Machine-learning estimates for real and hypothetical materials (not simulated directly).

Crystal	Functional	Remark	Electron barrier height [eV]
a-Ga0.9In0.1O1.5/SiGe3 interface	ML-r2SCAN with hybrid band edges	a learned potential made the glass; this method failed a lab check	-0.22
amorphous Al0.9Ho0.1O1.29N0.14 on 4H-SiC	ML-r2SCAN with hybrid band edges	a learned potential made the glass; this method failed a lab check; 4f levels left out	0.84
amorphous Tb2O3 on monolayer MoTe2	ML-r2SCAN with hybrid band edges	a learned potential made the glass; this method failed a lab check; 4f levels left out	2.65
amorphous Si0.7Hf0.3O2 on Si	ML-r2SCAN with hybrid band edges	a learned potential made the glass; this method failed a lab check	2.44
a-Hf0.6N0.4O2.2/silicon interface	ML-r2SCAN with hybrid band edges	a learned potential made the glass; this method failed a lab check	1.05
a-Si0.6Ni0.4O1.6/gallium nitride interface	ML-r2SCAN with hybrid band edges	a learned potential made the glass; this method failed a lab check	3.04
a-Ca0.9Al0.1O1.05/gallium nitride interface	ML-r2SCAN with hybrid band edges	a learned potential made the glass; this method failed a lab check	1.22
a-Zr0.6Si0.4O2/4H-SiC interface	ML-r2SCAN with hybrid band edges	a learned potential made the glass; this method failed a lab check	1.13
a-Zr0.7Al0.3O1.59N0.18/gallium nitride interface	ML-r2SCAN with hybrid band edges	a learned potential made the glass; this method failed a lab check	1.36
a-Sc0.8Mg0.2O1.4/gallium nitride interface	ML-r2SCAN with hybrid band edges	a learned potential made the glass; this method failed a lab check	1.70
a-BO1.29N0.14/SiGe interface	ML-r2SCAN with hybrid band edges	a learned potential made the glass; this method failed a lab check	4.02
a-Si0.6Tb0.4O1.8/1L molybdenum disulfide interface	ML-r2SCAN with hybrid band edges	a learned potential made the glass; this method failed a lab check; 4f levels left out	2.91
a-Mg0.8Si0.2O1.2/gallium antimonide interface	ML-r2SCAN with hybrid band edges	a learned potential made the glass; this method failed a lab check	2.39
a-Ga0.6Zr0.4O1.7/1L tungsten diselenide interface	ML-r2SCAN with hybrid band edges	a learned potential made the glass; this method failed a lab check	0.43
a-In0.8Mg0.2O1.4/gallium nitride interface	ML-r2SCAN with hybrid band edges	a learned potential made the glass; this method failed a lab check	-1.44
a-Ta2O5/1L molybdenum disulfide interface	ML-r2SCAN with hybrid band edges	a learned potential made the glass; this method failed a lab check	1.11
amorphous Nd2Zr2O7 on monolayer MoS2	ML-r2SCAN with hybrid band edges	a learned potential made the glass; this method failed a lab check; 4f levels left out	3.16
a-Sc0.6Y0.4O1.5/gallium nitride interface	ML-r2SCAN with hybrid band edges	a learned potential made the glass; this method failed a lab check	1.58
amorphous Zr1O1.22N0.52 on AlGaAs2	ML-r2SCAN with hybrid band edges	a learned potential made the glass; this method failed a lab check	0.25
a-Zr0.7Sr0.3O1.7/silicon interface	ML-r2SCAN with hybrid band edges	a learned potential made the glass; this method failed a lab check	1.44
a-Hf0.6Zr0.4O1.45N0.36/gallium nitride interface	ML-r2SCAN with hybrid band edges	a learned potential made the glass; this method failed a lab check	1.06
a-Nb2O5/Ga2AsSb interface	ML-r2SCAN with hybrid band edges	a learned potential made the glass; this method failed a lab check	0.93
a-Al0.7Ga0.3O1.5/InGaAs2 interface	ML-r2SCAN with hybrid band edges	a learned potential made the glass; this method failed a lab check	2.09
amorphous Ba0.6Hf0.4O1.4 on 4H-SiC	ML-r2SCAN with hybrid band edges	a learned potential made the glass; this method failed a lab check	0.16